compound & space group & functional & C$_{abs}$/V of a small sphere in water (400–700 nm) [μm²/μm³] \\
\hline
CeN$_2$ & P$\bar{4}$m2 & ML-r2SCAN & 26.7 \\
Ta$_2$SiSnIr & Pc & ML-r2SCAN & 10.5 \\
K$_2$TbZnAg & I4/mmm & ML-r2SCAN & 39.9 \\
In3Ga3Al8 & Immm & ML-r2SCAN & 3.38 \\